Estimates, from a fitted model

For each compound: ML-estimated band gap [eV]; ML-estimated melting temperature T_m [K]
Co2BP3O12 3.49 1300
CsSmCd$_{0.9}$Mg$_{0.1}$Se$_{3}$ 2.44 1400
LiPdFeF6 2.57 940
HgAg$_{1.85}$Cu$_{0.15}$SiSe$_{4}$ 1.48 1000
Sr$_{2}$Ni$_{0.91}$Zn$_{0.09}$TeO$_{6}$ 3.88 1900
BiS$_{3}$Ta (Pnma, #62) 0.37 1300
EuNb$_{0.2}$O$_{6}$Ta$_{0.8}$V 2.60 1800
Al$_{0.7}$Mn$_{0.3}$N 3.14 2100
BiSe$_{8}$V$_{2}$Yb (I4$_{1}$/amd, #141) 0.40 1200
CsInPb$_{2}$S$_{6}$ (R$\bar{3}$m, #166) 1.85 980
Y0.9Sc0.1AgSe2 1.79 1400
Al$_{4}$CaInP$_{3}$S$_{16}$ 3.19 1100
F$_{2}$Hg$_{3}$Te$_{2}$ 2.20 760
Mn$_{0.09}$Al$_{0.91}$N 5.03 2400
Cu$_{1.45}$Li$_{0.55}$SnS$_{3}$ 1.35 1100
CLu$_{2}$N$_{2}$O$_{4}$Si 5.11 1800
Pna21 RbSr(AlH4)3 4.96 620
GeLi$_{2}$Sr 0.83 1200
C$_{2}$KLaO$_{6}$ 6.30 1300
Se$_{4}$SiSrZn 3.21 1300
Br$_{2}$Ni$_{5}$O$_{12}$W$_{4}$ 1.92 1600
KPrTe1.6Se0.4 2.12 1500
La$_{0.9}$Cr$_{0.1}$OBiS$_{2}$ (P4/nmm, #129) 0.86 1400
Cs$_{2}$O$_{8}$SbTb$_{3}$ (P2$_{1}$/c, #14) 3.98 1800